# Machine-learning estimates for known or invented materials (not simulated directly)

Crystal  Functional  Remark  Work of separation [J/m^2]
P42/mnm RuO2(100) on Pm-3m LiTl(110)  ML-r2SCAN+rVV10  this method failed a lab check  2.40
TbTe(100) grown on KI(100)  ML-r2SCAN+rVV10  this method failed a lab check  0.29
MgWO4(11-1) grown on Cu2HgSiSe4(010)  ML-r2SCAN+rVV10  this method failed a lab check  0.31
LaBr3(10-11) grown on cubic ZnS(110)  ML-r2SCAN+rVV10  this method failed a lab check  0.27
ZrH2(101) grown on NaCl(100)  ML-r2SCAN+rVV10  this method failed a lab check  0.35
K2MgH4(001) grown on ZrS3(001)  ML-r2SCAN+rVV10  this method failed a lab check  0.24
BaB2O4(11-20) grown on LiI(100)  ML-r2SCAN+rVV10  this method failed a lab check  0.63
Ti(0001) grown on monoclinic BiVO4(010)  ML-r2SCAN+rVV10  this method failed a lab check  4.18
4H SiC(11-20) grown on ZrSiS(001)  ML-r2SCAN+rVV10  this method failed a lab check  0.97
Fe3Al(110) grown on Cu2GeTe3(101)  ML-r2SCAN+rVV10  this method failed a lab check  2.12
GaAs(110) grown on 6H SiC(0001)B  ML-r2SCAN+rVV10  this method failed a lab check  2.00
TmIn3(110) grown on CaHBr(001)  ML-r2SCAN+rVV10  this method failed a lab check  0.34
Pnma SrHfO3(001) on Fd-3m Bi2Ir2O7(111)  ML-r2SCAN+rVV10  this method failed a lab check  1.89
Cu2CdSiS4(010) grown on Pt2Ge(11-21)  ML-r2SCAN+rVV10  this method failed a lab check  1.05
Hf3AlN(021) grown on FeSn(0001)  ML-r2SCAN+rVV10  this method failed a lab check  3.76
Zn3P2(100) grown on Mo(110)  ML-r2SCAN+rVV10  this method failed a lab check  3.20
CaCN2(01-12) grown on AlAs(110)  ML-r2SCAN+rVV10  this method failed a lab check  0.99
P63/mmc BN(0001) on Pm-3m BaSnO3(110)  ML-r2SCAN+rVV10  this method failed a lab check  0.41
PtAl(110) grown on ScN(100)  ML-r2SCAN+rVV10  this method failed a lab check  2.00
P-3m1 HfTe2(0001) on Fm-3m CaSe(100)  ML-r2SCAN+rVV10  this method failed a lab check  0.32
Co2AlSi2(0001) grown on HgCdTe2(112) [zincblende (110)]  ML-r2SCAN+rVV10  this method failed a lab check  0.93
FeAl3Si2(001) grown on BiTaO4(010)  ML-r2SCAN+rVV10  this method failed a lab check  2.24
Pm-3m TiIr3(100) on Fm-3m NiO(100)  ML-r2SCAN+rVV10  this method failed a lab check  2.72
P-31m Ta2N(10-10) on P3121 Te(10-10)  ML-r2SCAN+rVV10  this method failed a lab check  2.64